The ML-estimated high-frequency dielectric constant of Co0.9Sb3Pd0.1 is roughly 32.8.
The ML-estimated C11 of Cs2SBr6 is roughly 23.1 gigapascals.
The ML-estimated rigidity modulus of Ga0.024Al0.776Co6.32W0.88 is roughly 105 GPa.
The ML-estimated stiffness coefficient C44 of Co0.79Ni0.21 is roughly 100 GPa.
The ML-estimated atomic volume of LaZn2NiH7 is roughly 9.2 Å³.
The ML-estimated atomic volume of RbYO2 is roughly 16.8 Å³.
The ML-estimated fundamental band gap of Cl3N is roughly 4.01 electron volts.
The ML-estimated ΔH_f of CdI is roughly -0.50 eV atom⁻¹.